Estimated by a model fitted to DFT

## ZnSe [F-43m], W(Zn) diffusing via V(Zn) in charge state -1, zinc-blende
ML-r2SCAN results
migration barrier: 1.76 eV

## quartz (SiO2) [P3221], nearest-neighbor pair of substitutional Zr on the Si sublattice and a Sr atom occupying a Si site
ML-HSE06 results
association energy for Sr_Si(+2) + Zr_Si(0) → Sr_Si–Zr_Si(+2): 0.71 eV

## litharge-type SnO, Co interstitial with the S_O substitutional defect as its nearest neighbour
ML-HSE06 results
remark: shallow levels aren't counted
E(+2/+1) − E_VBM: 0.38 eV

## diamond, Au_C substitution paired with a Ge_C substitution
ML-HSE06 results
binding energy (positive if they attract) (Fermi level at the valence band's top): 1.47 eV

## HfO2 [Pca21], Fe_i-Na_i pair
ML-predicted HSE06 results
remark: shallow levels aren't counted
-1/-3 level, VBM-referenced: 5.84 eV

## anatase TiO2, complex of a V_Ti vacancy and an extra, interstitial cobalt atom
ML-estimated HSE06 results
remark: shallow levels aren't counted
energy of the -2/-3 transition above the valence band top: 3.46 eV

## silicon, vacant Si site next to interstitial Ni
ML-predicted HSE06 results
remark: shallow levels aren't counted
transition level above valence band (+1/0): 0.11 eV

## LiTaO3 [R3c], Pd atom at an interstitial site [+2], rhombohedral
ML-r2SCAN results
migration energy: 1.91 eV

## rhombohedral LaAlO3, complex of a single La atom replacing Al and substitutional Ga on the Al site at nearest-neighbour separation
ML-predicted HSE06 results
defect-pair binding energy for Ga_Al(0) + La_Al(+1) → Ga_Al–La_Al(+1): 0.1 eV

## MoS2 [P63/mmc], hydrogen migration by the interstitial mechanism, bulk 2H, charge +1
surrogate r2SCAN results
migration barrier: 0.54 eV

## 4H-SiC, Sn(C) diffusing via V(C) in charge state +1
ML-r2SCAN results
diffusion barrier: 5.8 eV

## beta-Ga2O3 [C2/m], Zn replacing a Ga atom paired with a Na atom at an interstitial site
ML-HSE06 results
remark: shallow levels aren't counted
+2/+1 level relative to the VBM: 0.35 eV

## Sc2O3, interstitial S atoms carrying total charge -2, bixbyite
surrogate r2SCAN results
energy barrier for diffusion (excluding formation): 1.85 eV

## zinc-blende GaAs [F-43m], O atom occupying an As site paired with a Co atom at an interstitial site
surrogate HSE06 results
remark: shallow levels aren't counted
ε(+2/0) measured down from the conduction band edge: 0.91 eV

## α-Al2O3, F on O's site next to Sn on Al's site
ML-HSE06 results
remark: shallow levels aren't counted
charge transition level (0/-2) below the conduction band minimum: 0.89 eV

## Cu2O [Pn-3m], mobile interstitial Y in the +3 charge state, cuprite
ML-predicted HSE06 results
diffusion barrier: 0.59 eV

## bixbyite In2O3, complex of W on the In sublattice and Y at a site normally held by In at nearest-neighbour separation
ML-HSE06 results
binding energy for all-neutral constituents: 0.1 eV

## HfZrO4 [Pc], Lu-on-Hf substitution and Ag at a site normally held by Zr on neighbouring sites, an ordered alloy
ML-predicted HSE06 results
remark: shallow levels aren't counted
-2/-3 level, VBM-referenced: 1.81 eV

## zircon, ZrSiO4, 1NN complex of a vacancy on the Si sublattice with a single Ni interstitial
ML-HSE06 results
binding energy (attraction positive) for v_Si(-4) + Ni_i(0) → v_Si–Ni_i(-4): 1.59 eV

## rutile SnO2 [P42/mnm], Cd_Sn-Zr_Sn pair
surrogate HSE06 results
binding energy (positive if they attract) (Fermi level at the valence band's top): 0.27 eV

## cubic ZnS, nearest-neighbor pair of a Zn atom at an interstitial site and Sn at a Zn site
ML-predicted HSE06 results
binding energy (positive if they attract) (between neutral defects): 1.19 eV

## β-Si3N4, single Sr atom replacing Si and the C_Si substitutional defect side by side
ML-estimated HSE06 results
pair binding energy (C_Si(-2) + Sr_Si(-2) → C_Si–Sr_Si(-4)): -0.26 eV

## cubic InP [F-43m], interstitial H atom as a nearest neighbour of As at a site normally held by In
ML-predicted HSE06 results
neutral complex dissociation energy: 1.25 eV

## zircon-type HfSiO4, N_O-Ta_Hf complex
ML-estimated HSE06 results
fixed-charge binding energy (q = +3): -0.68 eV